Estimates, from a fitted model

Columns: ML-estimated formation enthalpy [eV/atom]; ML-estimated volume per atom [Å^3]; ML-estimated Debye characteristic temperature [K]
ZrF2, -3.3 13.06 382
TbAl2Se3, -1.4 25.1 230
RbClO2F2 (Pca21), -1.1 18.27 177
OsBr4 (Cmmm), -0.31 29.1 121
Y4Al23Pd6, -0.62 17.39 453
Cs7Ca2B3H20, -0.44 17.91 213
NiCS3, -0.22 16.61 307
AlGe5, 0.00 20.9 344
Ni3Ag3Bi2F15, -2.0 13.44 268
Cs4PInO6, -2.2 20.8 200
ZrN0.42O0.14, -1.6 15.48 386
LiGd2Tl5S6, -1.2 25.5 167
GdFeSe3, -1.2 21.8 226
Na3H3N2, -0.33 13.20 364
IrPd3, 0.08 14.46 311
RbZnCl3, -1.8 28.2 174
C9H7Br2Cr, 0.00 12.88 223
K0.7Na0.3Zn13, -0.10 16.78 328
ZrAl2Si, -0.59 16.80 550
Zr2O, -2.0 15.82 439
Rb2LiO2, -1.4 19.38 217
GdClS, -2.5 23.7 252
ErAlI4Cl6, -1.3 34.6 124
DyRb2AgCl6, -2.1 29.6 173
Au2S4O11, -1.0 15.29 186
PtF2, -1.2 13.64 224
ErInO3, -2.9 13.82 406
Si4Ni9Se23, -0.39 19.50 248
CuAs2, -0.07 18.39 296
ZnBi2O4, -1.4 15.52 243
Al2PdI8, -0.65 40.3 106
SrTiINO, -2.2 19.55 262